Estimated by a model fitted to DFT

## tetragonal Cu2CdSiTe4(110)/cation-ordered rock-salt Li3NbO4(110) interface
estimated r²SCAN+rVV10 results
interface separation energy: 0.9 J/m2